ML-HSE06 gives SnK5O4 (C2, no. 5) a predicted electronic band gap of 1.66 eV.
ML-HSE06 gives PbHg4CdZn3Ge3O16 (P2) a predicted electronic band gap of 1.68 eV.
ML-HSE06 predicts that Ga5Ca5Sb5Te3Se2 (P212121, no. 19) has a predicted electronic band gap of 1.15 eV.
ML-G0W0 with spin-orbit coupling predicts that ZrGe3Se4O4 (P-1, no. 2) has a predicted electronic band gap of 2.69 eV.